Learned estimates of DFT results for real and hypothetical materials:

## Ba6MgUZn2Tc5 in R-3
ML-r2SCAN results
plasma energy ħω_p: 1.7 eV

## SrCoGa2Ti4 in P4/mmm, No. 123
ML-r2SCAN results
ħω_p (r²SCAN): 2.4 eV